Predictions of a model fitted to DFT for materials that may not exist (not calculations).

We ran ML-r2SCAN+rVV10 and r2SCAN on Nb3SeI7 (space group P3m1) and found that its magnitude of the piezoelectric charge constant under hydrostatic pressure is 5.02 pC/N.

When rhombohedral Ca3InRhO6 (space group R-3c) is calculated with ML-DFT (r2SCAN), the ab-plane hole mass is 5.1 m_e.

We ran ML-DFT (r2SCAN) on Mg9NbRu3 (space group Cmmm) and found that its minimum unscreened ħω_p over polarizations is 2.53 eV.

When triclinic MgRhBr2Cl3 (space group P-1) is calculated with ML-DFT (r2SCAN), the r2SCAN band gap before spin-orbit correction is 1.79 eV.

We ran ML-DFT (r2SCAN) on Rh2NiIn (space group P4/mmm) (remark: probably metallic, and in good metals electrons carry most of the heat) and found that its minimum lattice thermal conductivity is 0.98 W/(m·K).

We ran ML-DFT (r2SCAN) on the neutral boron vacancy in tetragonal Sr2CaBN3 (space group P4/mmm) (B-rich limit) and found that its defect formation energy (no ionic relaxation) is 7.5 eV.

When orthorhombic ordered Mg0.5Cd0.5S (space group Pna2_1) (evaluated at temperature T = 300 K) is calculated with ML-DFT (r2SCAN), the median speed of heat-carrying phonons is 2.15 km/s.

When C10H12N2O5Bi (space group P21) is calculated with ML-r2SCAN+rVV10 shifted to the HSE06 gap, the Δn(λ → ∞) is 0.117.